Mg2CrNi (Fm-3m) by ML-r2SCAN meta-GGA -> 450 nm reflectance 53.7 %
Sr2Au3Sn4Pd (P-4m2) by ML-r2SCAN meta-GGA -> 450 nm reflectance 43.8 %
LaPd2Si3 (I4/mmm) by ML-r2SCAN meta-GGA -> 450 nm reflectance 42.8 %
NbCoRhIn (F-43m) by ML-r2SCAN meta-GGA -> 450 nm reflectance 56.0 %
TaAlFe2 (P4/mmm) by ML-r2SCAN meta-GGA -> 450 nm reflectance 53.4 %
Sr2Ir4GaGe3 (P-4m2) by ML-r2SCAN meta-GGA -> 450 nm reflectance 49.6 %
BaNi2Zn9 (P-4m2) by ML-r2SCAN meta-GGA -> 450 nm reflectance 61.4 %
La3Co3Cu2Ge6Pd (P4/mmm) by ML-r2SCAN meta-GGA -> 450 nm reflectance 43.8 %